Machine-learning estimates, not calculations

Q: What does ML-r2SCAN+rVV10 give for P6₃mc PbI₂(0001) [4H polytype] on top of R-3 ZnTiO₃(0001)?
A: The work of separation per unit area is 0.34 J/m2.

Task: estimate the ML-r2SCAN+rVV10 result for the La-terminated X1 oxyorthosilicate-type La₂SiO₅(010)/Pb(001) interface (remark: this method failed a lab check: a work of adhesion's change between two substrates).
Answer: interface separation energy 0.53 J/m2

Q: What does ML-r2SCAN+rVV10 give for the matlockite-type LaOCl(001)/Na(110) interface (remark: this method failed a lab check: a work of adhesion's change between two substrates)?
A: The interface separation energy is 0.3 J/m2.

Q: What does ML-r2SCAN+rVV10 give for P2₁/m HfTe₃(001) on top of Fm-3m Rh(110)?
A: The work of separation per unit area is 2.28 J/m2.

Q: What does ML-r2SCAN+rVV10 give for R-3m PdCoO2(01-12) on I4/mcm Co2B(101)?
A: The work of separation per unit area is 2.71 J/m2.

Task: estimate the ML-r2SCAN+rVV10 result for I4/mmm In(101) on top of Pa-3 PdAs₂(110).
Answer: work of separation per unit area 1.36 J/m2

Task: estimate the ML-r2SCAN+rVV10 result for P-3m1 SnS₂(0001) on top of Pmn2₁ Cu₂MgSiS₄(010).
Answer: work of separation per unit area 0.32 J/m2

Q: What does ML-r2SCAN+rVV10 give for La(001) on TiSi2(001) (C49 structure) (remark: this method has passed no lab check, and failed one on pairs that react)?
A: The interface separation energy is 2.39 J/m2.

Q: What does ML-r2SCAN+rVV10 give for P213 RuSi(100) on Pn-3m SiC2N4(100)?
A: The work of separation per unit area is 1.76 J/m2.

Q: What does ML-r2SCAN+rVV10 give for P6/mmm YSi₂(10-10) on top of Fm-3m InTe(111)?
A: The work of separation per unit area is 1.01 J/m2.

Task: estimate the ML-r2SCAN+rVV10 result for I-43d Y2C3(100) on P4/nmm SmSF(001) (remark: this method failed a lab check: work of separation).
Answer: work of separation per unit area 1.45 J/m2

Q: What does ML-r2SCAN+rVV10 give for Fm-3m LaTe(100) on top of Fm-3m Pd(111)?
A: The work of separation per unit area is 2.99 J/m2.

Task: estimate the ML-r2SCAN+rVV10 result for P63/m Nb3Se4(10-10) on Im-3m Fe(110).
Answer: work of separation per unit area 1.99 J/m2

Task: estimate the ML-r2SCAN+rVV10 result for Fm-3m HfB12(111) on C2/m MnPS3(001) (remark: this method failed a lab check: work of separation).
Answer: work of separation per unit area 1.17 J/m2

Q: What does ML-r2SCAN+rVV10 give for P-3m1 NiTe₂(0001) on top of Pnma SrCO₃(001) (remark: this method failed a lab check: work of separation)?
A: The work of separation per unit area is 0.28 J/m2.

Q: What does ML-r2SCAN+rVV10 give for P6/mmm NbB₂(10-11) on top of Pnma HfSi(110)?
A: The work of separation per unit area is 2.75 J/m2.

Task: estimate the ML-r2SCAN+rVV10 result for I-42d SiO₂(001) on top of P2₁2₁2₁ Ag₂GeO₃(001).
Answer: work of separation per unit area 2.14 J/m2

Q: What does ML-r2SCAN+rVV10 give for Fd-3m LiZn(100) on top of P2₁/c Co₂Al₉(001)?
A: The work of separation per unit area is 2.04 J/m2.

Task: estimate the ML-r2SCAN+rVV10 result for Fm-3m PbS(111) on top of Fm-3m Rb₂O(111).
Answer: work of separation per unit area 0.95 J/m2

Task: estimate the ML-r2SCAN+rVV10 result for Pnnm Pd₂B(010) on top of P6₃/m Nb₃Se₄(10-10).
Answer: work of separation per unit area 1.46 J/m2

Task: estimate the ML-r2SCAN+rVV10 result for P6₃mc MgTe(10-10) on top of R-3m Bi₂Te₃(0001).
Answer: work of separation per unit area 0.33 J/m2

Task: estimate the ML-r2SCAN+rVV10 result for Fd-3m TiW(100) [bcc (100)] on top of Fm-3m Rh(100).
Answer: work of separation per unit area 5.69 J/m2

Task: estimate the ML-r2SCAN+rVV10 result for Pbca PdSe₂(001) on top of I-42d CuInS₂(101).
Answer: work of separation per unit area 0.36 J/m2

Q: What does ML-r2SCAN+rVV10 give for R-3c Ni₃C(01-12) on top of Im-3m Na(110)?
A: The work of separation per unit area is 1.71 J/m2.